Crystal, Space group, Method, me* (∥ ab) [m_e]
Fr3LuF6, "I4/m, No. 87", ML-r2SCAN meta-GGA, 0.46
Cs2Bi2Al2O7, "P-3m1, No. 164", ML-r2SCAN meta-GGA, 0.65
Cs2BiBr5, "I4mm, No. 107", ML-r2SCAN+rVV10, 0.66
FrCu3SeTe, "P3m1, No. 156", ML-r2SCAN+rVV10, 0.33
SrYGe4N7, "P63mc, No. 186", ML-r2SCAN meta-GGA, 0.254
BaBeAsH, P3m1, ML-r2SCAN meta-GGA, 0.44
BaGa2As2, R-3m, ML-r2SCAN meta-GGA, 0.135
NaInF4, P31, ML-r2SCAN meta-GGA, 0.59
La2CdNbO6, "R-3, No. 148", ML-r2SCAN meta-GGA, 5.1
Na2PaCeO6, R-3, ML-r2SCAN meta-GGA, 32
Mg3Ni3TiO8, R-3m, ML-r2SCAN+U, 2.04
KSrLiH4, "P3m1, No. 156", ML-r2SCAN meta-GGA, 0.82
Cs2(N3)Cl, "P4/mbm, No. 127", ML-r2SCAN+rVV10, 0.70
CaHfN2, "P4/nmm, No. 129", ML-r2SCAN meta-GGA, 0.270
La2Zr2O5Se2, I4/mmm, ML-r2SCAN meta-GGA, 0.51
KRbSr2Sb2, P4mm, ML-r2SCAN+rVV10, 0.263
CuZnO2, "P3121, No. 152", ML-r2SCAN meta-GGA, 3.3
CsBiCdBr6, "R-3m, No. 166", ML-r2SCAN+rVV10, 0.84
Ba3Hf2Se7, "I4/mmm, No. 139", ML-r2SCAN+rVV10, 0.158
Cs3RbTe2O8, "P-3m1, No. 164", ML-r2SCAN meta-GGA, 0.56
CuZr(SO4)3, "R3c, No. 161", ML-r2SCAN meta-GGA, 15.2
Sr4Nb2O9, P63/m, ML-r2SCAN meta-GGA, 3.1
Li2MnNpO6, "R3, No. 146", ML-r2SCAN meta-GGA, 2.20
Rb3I2Br, "P-3m1, No. 164", ML-r2SCAN+rVV10, 0.37